# Neural-network predictions for possibly hypothetical materials (not calculations)

ML-r²SCAN run on Ag2La5Y [I4/mmm] finished: ε2 at 1 eV excluding the intraband (Drude) term = 46.5
ML-r²SCAN run on LiGaNi2Rh2 [P-3m1] finished: ε2 at 1 eV excluding the intraband (Drude) term = 45.1
ML-r²SCAN run on La5RuGe3 [P63/mcm] finished: ε2 at 1 eV excluding the intraband (Drude) term = 27.2
ML-r²SCAN run on Ni3Al4Zn2 [C2/m] finished: ε2 at 1 eV excluding the intraband (Drude) term = 26.3
ML-r²SCAN run on CrScGaC [P3m1] finished: ε2 at 1 eV excluding the intraband (Drude) term = 27.7
ML-r²SCAN run on SrNiC [Cm] finished: ε2 at 1 eV excluding the intraband (Drude) term = 16.5
ML-r²SCAN run on ScTiSiPt2 [P-3m1] finished: ε2 at 1 eV excluding the intraband (Drude) term = 23.5
ML-r²SCAN+rVV10 run on Ba6Y3Ag12Bi5Sb10 [P2/m] finished: ε2 at 1 eV excluding the intraband (Drude) term = 10.6
ML-r²SCAN run on Mg8AgSn4Pt2Rh7 [Amm2] finished: ε2 at 1 eV excluding the intraband (Drude) term = 31.7
ML-r²SCAN+rVV10 run on Ni5Ga2Te4 [P-3m1] finished: ε2 at 1 eV excluding the intraband (Drude) term = 29.9
ML-r²SCAN+rVV10 run on Sr4NiSb8Pd3 [P2/m] finished: ε2 at 1 eV excluding the intraband (Drude) term = 25.6
ML-r²SCAN run on Sc3AsSb2 [Pnma] finished: ε2 at 1 eV excluding the intraband (Drude) term = 13.7
ML-r²SCAN run on ScMnAl [Pnma] finished: ε2 at 1 eV excluding the intraband (Drude) term = 37.1
ML-r²SCAN run on La3Pt2Sn3 [Cmcm] finished: ε2 at 1 eV excluding the intraband (Drude) term = 24.7
ML-r²SCAN run on Sr3Cu2Zn3 [Cmcm] finished: ε2 at 1 eV excluding the intraband (Drude) term = 35.5
ML-r²SCAN run on Ni3La4Ag2 [C2/m] finished: ε2 at 1 eV excluding the intraband (Drude) term = 33.6
ML-r²SCAN run on Y9Zn2Ag6Ru [I4mm] finished: ε2 at 1 eV excluding the intraband (Drude) term = 26.4
ML-r²SCAN run on Y2Mg3Au4 [P-3m1] finished: ε2 at 1 eV excluding the intraband (Drude) term = 37.5
ML-r²SCAN run on LaAuSi2 [Cmcm] finished: ε2 at 1 eV excluding the intraband (Drude) term = 33.5
ML-r²SCAN run on La2Au3Sb [Pmm2] finished: ε2 at 1 eV excluding the intraband (Drude) term = 24.0
ML-r²SCAN run on La2InSr7 [Pmma] finished: ε2 at 1 eV excluding the intraband (Drude) term = 30.6
ML-r²SCAN run on Sc4CuInGa2 [R-3m] finished: ε2 at 1 eV excluding the intraband (Drude) term = 18.9
ML-r²SCAN run on ordered Ba0.5Sr0.5ZnGe [Cmm2] finished: ε2 at 1 eV excluding the intraband (Drude) term = 10.6
ML-r²SCAN run on Ba4Pa6CuSi2P12 [Fmm2] finished: ε2 at 1 eV excluding the intraband (Drude) term = 8.2